# Predictions of a model fitted to DFT for real and hypothetical materials (not simulated directly)

[ML-r2SCAN with HSE06 band edges] ScB₁₂ in contact with AlN(101̄0) (remark: this method failed a lab check): ΦBp = 3.31 eV